Machine-learning estimates for possibly hypothetical materials (not first-principles results).

We ran ML-DD-RSH-CAM on a Bi-on-Ca antisite in triclinic CaBi6Nb4O20 (calcium bismuth niobium oxide) (P-1, no. 2) (remark: further charges may be stable) and found that its ε(0/+) − E_v is 3.8 eV.